rhombohedral AlCu2Rh2 [R-3m, no. 166] / ML-DFT-r2SCAN / imaginary part of the dielectric constant due to interband transitions at 5 eV 6.00
HfZr2ScNi [P4/mbm] / ML-DFT-r2SCAN / imaginary part of the dielectric constant due to interband transitions at 5 eV 7.67
orthorhombic Au2Cu5La [Immm, no. 71] / ML-DFT-r2SCAN / imaginary part of the dielectric constant due to interband transitions at 5 eV 5.58
orthorhombic InSrZn2 [Pmma, no. 51] / ML-DFT-r2SCAN / imaginary part of the dielectric constant due to interband transitions at 5 eV 3.55
orthorhombic CaLaPtZn [Amm2, no. 38] / ML-DFT-r2SCAN / imaginary part of the dielectric constant due to interband transitions at 5 eV 5.51
orthorhombic In15N16S3Sc5Se [Immm, no. 71] / ML-DFT-r2SCAN / imaginary part of the dielectric constant due to interband transitions at 5 eV 8.6
Na2BaCd2Ge2 [R-3m] / ML-DFT-r2SCAN / imaginary part of the dielectric constant due to interband transitions at 5 eV 4.73
YFe4Cu [F-43m] / ML-DFT-r2SCAN / imaginary part of the dielectric constant due to interband transitions at 5 eV 7.25
Zr2AgAl5 [Pbam] / ML-DFT-r2SCAN / imaginary part of the dielectric constant due to interband transitions at 5 eV 12.9
antiperovskite CoNNi3 / ML-DFT-r2SCAN / imaginary part of the dielectric constant due to interband transitions at 5 eV 8.31
tetragonal Ce2Ni3RhZn4 [I4mm, no. 107] / ML-DFT-r2SCAN / imaginary part of the dielectric constant due to interband transitions at 5 eV 5.91
hexagonal AuGe3Si2Y3 [P-62m, no. 189] / ML-DFT-r2SCAN / imaginary part of the dielectric constant due to interband transitions at 5 eV 8.43
orthorhombic AlGaSnTa5 [Fmmm, no. 69] / ML-DFT-r2SCAN / imaginary part of the dielectric constant due to interband transitions at 5 eV 11.0
trigonal Cl6InZr2 [P-31m, no. 162] / ML-r2SCAN+U+rVV10 / imaginary part of the dielectric constant due to interband transitions at 5 eV 2.27
monoclinic IrRa2Te [P21/m, no. 11] / ML-r2SCAN+rVV10 / imaginary part of the dielectric constant due to interband transitions at 5 eV 6.54
orthorhombic CaLa2Ni [Cmcm, no. 63] / ML-DFT-r2SCAN / imaginary part of the dielectric constant due to interband transitions at 5 eV 3.99
orthorhombic IrLa3Ni2Si3 [Pmc21, no. 26] / ML-DFT-r2SCAN / imaginary part of the dielectric constant due to interband transitions at 5 eV 9.0
tetragonal MgScSn [I4mm, no. 107] / ML-DFT-r2SCAN / imaginary part of the dielectric constant due to interband transitions at 5 eV 8.9
orthorhombic La4Pd11Si2Sr [Imm2, no. 44] / ML-DFT-r2SCAN / imaginary part of the dielectric constant due to interband transitions at 5 eV 7.29
monoclinic Ag2InZr [P21/m, no. 11] / ML-DFT-r2SCAN / imaginary part of the dielectric constant due to interband transitions at 5 eV 8.44
tetragonal Au4In3Mg2Zn [P-4m2, no. 115] / ML-DFT-r2SCAN / imaginary part of the dielectric constant due to interband transitions at 5 eV 3.17
tetragonal As3GeNiY [I4mm, no. 107] / ML-DFT-r2SCAN / imaginary part of the dielectric constant due to interband transitions at 5 eV 9.6
Ho2Ir2Zn [Immm] / ML-DFT-r2SCAN / imaginary part of the dielectric constant due to interband transitions at 5 eV 7.78
cubic GaLi2Sc [Fm-3m, no. 225] / ML-DFT-r2SCAN / imaginary part of the dielectric constant due to interband transitions at 5 eV 6.40
hexagonal C2Sc4SnTe [P-6m2, no. 187] / ML-DFT-r2SCAN / imaginary part of the dielectric constant due to interband transitions at 5 eV 8.9
tetragonal Ag4Ga4Zn [P42/mnm, no. 136] / ML-DFT-r2SCAN / imaginary part of the dielectric constant due to interband transitions at 5 eV 2.84
tetragonal Al3Rh4Zn [P41, no. 76] / ML-DFT-r2SCAN / imaginary part of the dielectric constant due to interband transitions at 5 eV 5.42
La2AgCa3Al4 [P-4m2] / ML-DFT-r2SCAN / imaginary part of the dielectric constant due to interband transitions at 5 eV 5.43
Ga4Te5Se [I4/mmm] / ML-r2SCAN+rVV10 / imaginary part of the dielectric constant due to interband transitions at 5 eV 8.45
monoclinic Pd3VZr4 [Pm, no. 6] / ML-DFT-r2SCAN / imaginary part of the dielectric constant due to interband transitions at 5 eV 9.7
monoclinic Ba3Ga2Ge4 [C2/m, no. 12] / ML-DFT-r2SCAN / imaginary part of the dielectric constant due to interband transitions at 5 eV 7.20
trigonal Al2HgNi2 [P-3m1, no. 164] / ML-DFT-r2SCAN / imaginary part of the dielectric constant due to interband transitions at 5 eV 8.07